Formula  Space group  Case  Theory  Remark  Result
monoclinic Hf4 Mg1 O8  C2/m  -  ML-r2SCAN+U  -  bulk modulus 131 GPa
LaInO3/Ba0.5Pb0.5HfO3 on BaTiO3(001)  -  -  an ML model of a dielectric-dependent hybrid with spin–orbit coupling  this method failed a lab check  hole barrier from the first layer into the second -0.23 eV
amorphous Si54La38Al8 oxynitride with 21% N  -  -  ML-DFT-HSE06  a learned potential made the glass  predicted gap with tail states 4.52 eV
trigonal Ga2 I8 Mg1  P-3m1  -  ML-DFT-HSE06  -  predicted band gap 2.62 eV
monoclinic Ba6 Pb2 S7 Si2 Te7  P2₁/c  -  ML-r2SCAN+rVV10  -  hole mass 1.06 m_e
MgGeSiO4  Pnma  -  ML-DFT-HSE06  -  electronic permittivity 3.28
TiO₂-Al₂O₃-ZrO₂ glass (molar ratio 72.9:10.5:16.6)  -  -  ML-r2SCAN+rVV10  a learned potential made the glass  Young's modulus 133 GPa
In0.1875Ga0.8125As/AlAs on InP(001)  -  -  ML-HSE06 with spin–orbit coupling  this method failed a lab check  hole barrier from the first layer into the second 0.51 eV
monoclinic Cu3 Ga1 In2 Se6  C2  copper-site gold (Au_Cu)  ML-DFT-HSE06  further charges may be stable  transition level above valence band (+1/0) 0.22 eV
Sc2CuSi3  Fmmm  (100) surface  ML-DFT-r2SCAN  -  surface energy 1.50 J/m2
amorphous Ni46Ti32Nb13Si9  -  -  ML-DFT-r2SCAN  a learned potential made the glass; the modulus is about 15% above a fully relaxed glass's  Young's modulus 129 GPa
monoclinic Rb2KUTe4  P2/m, #10  tellurium-on-uranium antisite defect  ML-DFT-HSE06  further charges may be stable  transition level above valence band (+1/0) 0.39 eV
monoclinic C14 Ga1 I3 O14 W4  C2/c  (001) facet  ML-r2SCAN+rVV10  -  ionization energy 5.97 eV
triclinic Al2 Be3 Mg1 N8 P2  P1  (10-1) facet  ML-r2SCAN+rVV10  -  ionization energy 5.26 eV
monoclinic Bi4 In1 Mo1 O10  P2₁/c  -  ML-DFT-r2SCAN  -  static dielectric constant 55.9
rhombohedral I8 Mn3 Ru1  R-3m  manganese-site lithium (Li_Mn)  an ML model of the study of a defect (r2SCAN, against HSE06's band edges)  further charges may be stable  defect's formation energy in mid-gap, under the growth that favours it -0.13 eV
V-doped hcp-Co at 650 K  -  -  ML-DFT-r2SCAN  -  free energy of segregation to grain boundaries -0.16 eV
rhombohedral Na2 Pb3 S4  R-3m  -  ML-HSE06 with spin-orbit coupling  -  predicted band gap 1.22 eV
orthorhombic Cu1 Ni1 O6 Te1 Zn1  Ibca  -  ML-DFT-HSE06  -  predicted band gap 3.16 eV
monoclinic C₈H₆Mn₂O₆S₃  P2₁/m  -  ML-r2SCAN+rVV10  -  shear modulus 8.7 GPa
Si₀.₇₄Sc₀.₂₆O₀.₆₆N₀.₈₁ glass  -  -  ML-r2SCAN with HSE06's shift  a learned potential made the glass; this method failed a lab check  predicted Tauc gap 4.36 eV
Sc3Ge  Pmc21  (123) surface  ML-DFT-r2SCAN  -  surface energy 1.34 J/m2
N in Au at 450 K  -  -  ML-DFT-r2SCAN  -  free energy of segregation to grain boundaries -0.36 eV
hexagonal O9 Sr4 Ta2  P6₃/m  tantalum-site tungsten (W_Ta)  ML-DFT-HSE06  further charges may be stable  transition level above valence band (0/-1) 4.77 eV
Nb₂O₅-Y₂O₃-In₂O₃ glass (molar ratio 39:34:27)  -  -  ML-r2SCAN+rVV10  a learned potential made the glass  density 5.51 g/cm³
orthorhombic Cs1 P3 Sn1 Th1  Cmcm  -  ML-DFT-r2SCAN  -  predicted band gap 0.93 eV
Al₀.₆₈₇₅Ga₀.₃₁₂₅Sb/AlAs₀.₃₁₂₅Sb₀.₆₈₇₅ heterojunction, coherently strained to (001)-oriented In₀.₆₂₅Al₀.₃₇₅As  -  -  ML-HSE06 with spin–orbit coupling  this method failed a lab check  hole barrier from the first layer into the second 0.42 eV
orthorhombic Cs2 O6 Se3  Pnma  (101) facet  ML-DFT-r2SCAN  -  surface energy 0.16 J/m2
orthorhombic Ga1 Ho3 Te2  Immm  -  ML-r2SCAN+rVV10  -  bulk modulus 66 GPa
amorphous Sc0.6Nb0.4O1.9 on 4H-SiC  -  -  ML-r2SCAN with hybrid band edges  a learned potential made the glass; this method failed a lab check  electron barrier -0.05 eV
monoclinic Ca2 O8 Os1 Pb1  C2  -  ML-DFT-r2SCAN  -  predicted band gap 0.81 eV
SnO₂-Ta₂O₅-La₂O₃ glass (molar ratio 88.9:5.6:5.6)  -  -  ML-DFT-r2SCAN  a learned potential made the glass  static dielectric constant 15.9